Within ML-r2SCAN meta-GGA, a ZrMo2 contact to InP (110) is found to have an interface energy of -0.28 J/m².

a HfRh contact to Ga2AsP (001) was studied in ML-r2SCAN meta-GGA, where its interface energy equals 0.47 J/m².

Y on 4H-SiC(000-1) was studied in ML-r2SCAN meta-GGA, where its interface energy equals 0.70 J/m².

Within ML-r2SCAN meta-GGA, HfNi2Ga on GaN(0001) is found to have an interface energy of 1.00 J/m².

Within ML-r2SCAN meta-GGA, Ti2AlC on β-Ga2O3(100) is found to have an interface energy of -3.36 J/m².

Within ML-r2SCAN meta-GGA, a Ni3Sn4 contact to AlGaN2 (10-10) is found to have an interface energy of 1.89 J/m².

Within ML-r2SCAN meta-GGA, CoAs on N-terminated diamond(001) is found to have an interface energy of 3.81 J/m².

Within ML-r2SCAN meta-GGA, an YAu contact to β-Ga2O3 (-201) is found to have an interface energy of -4.40 J/m².

Within ML-r2SCAN meta-GGA, a Rh2P contact to Si (110), with Sc segregation is found to have an interface energy of -0.46 J/m².

Within ML-r2SCAN meta-GGA, a VPt2 contact to InGaP2 (001) is found to have an interface energy of 0.59 J/m².

Within ML-r2SCAN meta-GGA, an IrTe2 contact to InAlP2 (110) is found to have an interface energy of 0.59 J/m².

a CoAl contact to InP (110) was studied in ML-r2SCAN meta-GGA, where its interface energy equals 1.34 J/m².